Lu3Si5 on β-Ga2O3(100) by ML-r²SCAN with HSE06 band edges (remark: this method failed a lab check) -> n-type barrier height 0.00 eV
GaZrF5 (space group P21/c) by ML-r2SCAN (remark: without LO-TO splitting) -> ω_max(Γ) 602 1/cm
monolayer BiOCl on Ta(110) by ML-r²SCAN+rVV10 with HSE06 band edges (remark: this method failed a lab check) -> n-type barrier height -0.45 eV
Ca₀.₅Pb₀.₅Zr₀.₅Hf₀.₅O₃/BaSnO₃ heterojunction grown on NdScO₃(001) by an ML model of a dielectric-dependent hybrid+SOC (remark: this method failed a lab check) -> CBO (BaSnO₃ relative to Ca₀.₅Pb₀.₅Zr₀.₅Hf₀.₅O₃) -2.59 eV
Cd₀.₅Mg₀.₅S₀.₆₈₇₅Te₀.₃₁₂₅/In₀.₆₂₅Al₀.₃₇₅As heterojunction grown on AlAs₀.₉₃₇₅Sb₀.₀₆₂₅(001) by ML-HSE06+SOC (remark: this method failed a lab check) -> VBO (Cd₀.₅Mg₀.₅S₀.₆₈₇₅Te₀.₃₁₂₅ relative to In₀.₆₂₅Al₀.₃₇₅As) -0.63 eV
tetragonal CaYbAsCl (space group P4/mmm) by ML-HSE06 -> predicted band gap Eg 1.19 eV
tetragonal LaInPo (space group P4/nmm) by ML-r2SCAN -> bulk modulus 42.9 GPa
TaS₂Cl₂ (2L) by ML-r²SCAN+rVV10 (remark: this method failed a lab check) -> work of separation 0.228 J m⁻²
tetragonal lithium lutetium selenide (LiLuSe₂) (space group I4₁/a) by ML-r²SCAN+rVV10 -> valence-band hole effective mass 0.68 mₑ
a-Si₀.₉₆Mg₀.₀₄O₁.₀₄₂N₀.₆₁₂ by ML-r²SCAN with HSE06's shift (remark: a learned potential made the glass; this method failed a lab check) -> predicted Tauc-plot optical bandgap 5.35 eV
amorphous Ge36Te42S18Se4 by ML-r²SCAN with HSE06's shift (remark: a learned potential made the glass; this method failed a lab check) -> predicted Tauc-plot optical bandgap 0.68 eV
C12H12Br2N2Zn (space group P-1) by ML-r²SCAN+rVV10 -> me* 6.8 mₑ
cubic copper beryllium phosphide (CuBeP) (space group F4̄3m), (311)-oriented surface by ML-RPBE -> RPBE adsorption energy of H 0.07 eV
orthorhombic ordered Cs₀.₅K₂Rb₀.₅CuS₂ (space group Pnnm), H interstitial defect (Hᵢ) by an ML model of the study of a defect (r²SCAN, against HSE06's band edges) (remark: further charges may be stable) -> ΔHf of the defect at EF = E_VBM + Eg/2 in its most favorable growth limit 1.46 eV
Hf₅Ge₃ on 6H-SiC (0001) by ML-r²SCAN with HSE06 band edges (remark: this method failed a lab check) -> n-type barrier height 0.73 eV
orthorhombic silver thiogallate, Ca dopant on a Ga site (Ca_Ga) by ML-r²SCAN with HSE06 band edges (remark: further charges may be stable) -> charge-state transition level (1-/0) referenced to the VBM 0.38 eV
orthorhombic zinc tin phosphide (ZnSnP₁₄) (space group Pnma), Ir dopant on a P site (Ir_P) by ML-r²SCAN with HSE06 band edges (remark: further charges may be stable) -> charge-state transition level (1-/0) referenced to the VBM 1.14 eV
monoclinic lithium cadmium tin sulfide (Li₂CdSnS₄) (space group C2/m), S vacancy defect (Vac_S) by ML-HSE06 (remark: further charges may be stable) -> charge-state transition level (1-/0) referenced to the VBM 2.21 eV
Se in Mo at 600 K by ML-r2SCAN -> segregation free energy at grain boundaries (ΔF_seg) -1.47 eV
amorphous Al57Si27Hf16 oxynitride with 50% N by ML-r²SCAN with HSE06's shift (remark: a learned potential made the glass; this method failed a lab check) -> predicted Tauc-plot optical bandgap 4.23 eV
tetragonal Mg₄Pd₃ intermetallic (space group I4/mmm) by ML-r2SCAN -> bulk modulus 84 GPa
tetragonal Mg₂Mn₃TeS₄ (space group I4̄m2), antisite Te on the S sublattice (Te_S), in the growth environment that most promotes this defect by ML-r²SCAN with HSE06 band edges (remark: further charges may be stable) -> formation energy with the Fermi level at midgap 0.11 eV
tetragonal BaMgSbF (space group P4/nmm), H interstitial defect (Hᵢ) by an ML model of the study of a defect (r²SCAN+rVV10, against HSE06's band edges) (remark: further charges may be stable) -> ΔHf of the defect at EF = E_VBM + Eg/2 in its most favorable growth limit 1.62 eV
film of cubic Cu₃NbS₄ (110) on γ-Sr₂GeSe₄ (100) by ML-r²SCAN+rVV10 (remark: this method failed a lab check) -> work of separation 0.83 J m⁻²